# ML estimates for possibly hypothetical materials (not simulated directly)

| crystal | space group | system | functional | remark | result |
|---|---|---|---|---|---|
| MoRu4Ga3 | Im-3m | - | ML-r2SCAN, quasi-harmonic to first order | - | r²SCAN orientation-averaged coefficient of linear thermal expansion at room temperature 8.2 10⁻⁶/K |
| MAX-phase Zr2InN (0001)/tetragonal SnO2 (110) Schottky contact, fit 3 | - | - | ML-r2SCAN+rVV10 with HSE06 band edges | this method failed a lab check | n-type barrier height -0.63 eV |
| O16SrTa6 | Amm2, No. 38 | evaluated at temperature T = 300 K | ML-r2SCAN+U | - | monoisotopic lattice thermal conductivity 4.2 W/m·K |
| Lu5Si3/Si (111) contact, with interfacial As | - | - | ML-r2SCAN with HSE06 band edges | this method failed a lab check | n-type barrier height 0.23 eV |